ML estimates for materials that may not exist (not simulated directly):

Calculations on AgMg(110) deposited on ZnO(10−10) (wurtzite type) with ML-r2SCAN+rVV10 with HSE06 band edges yield an n-type SBH of -0.09 eV.